Surrogate-model predictions

orthorhombic Pt3Ge2 (101)/orthorhombic Ag2BaSnSe4 (001) junction by ML-predicted r²SCAN+rVV10 (remark: this method failed a lab check: work of separation) → W_sep 0.84 J/m2
antifluorite Rh2P (100)/hexagonal TaSi2 (10-10) junction by ML-predicted r²SCAN+rVV10 → W_sep 5.15 J/m2
rock-salt NaI (100)/cubic Li3Sb (100) junction by ML-predicted r²SCAN+rVV10 → W_sep 0.56 J/m2
L10 NbIr (101)/orthorhombic BaPd (010) junction by ML-predicted r²SCAN+rVV10 → W_sep 1.89 J/m2
hexagonal Pt2B (0001)/hexagonal TiSe (10-10) junction by ML-predicted r²SCAN+rVV10 → W_sep 1.96 J/m2
monoclinic Bi2In4S9 (100)/cubic CuCl (110) junction by ML-predicted r²SCAN+rVV10 → W_sep 0.38 J/m2
γ′-Cu3Al (100)/tetragonal V5Si3 (101) junction by ML-predicted r²SCAN+rVV10 → W_sep 3.44 J/m2
orthorhombic PtGe2 (101)/orthorhombic Ta5B6 (010) junction by ML-predicted r²SCAN+rVV10 → W_sep 3.46 J/m2
rock-salt HoS (100)/monoclinic HfTe3 (001) junction by ML-predicted r²SCAN+rVV10 → W_sep 1.08 J/m2
cubic CsHgF3 (100)/tetragonal CdZnTe2 (001) [zincblende (100)] junction by ML-predicted r²SCAN+rVV10 → W_sep 1 J/m2
tetragonal Fe2B (101)/hexagonal MnSb (10-10) junction by ML-predicted r²SCAN+rVV10 → W_sep 2.43 J/m2
monoclinic TaON (111)/emplectite BiCuS2 (001) junction by ML-predicted r²SCAN+rVV10 → W_sep 0.81 J/m2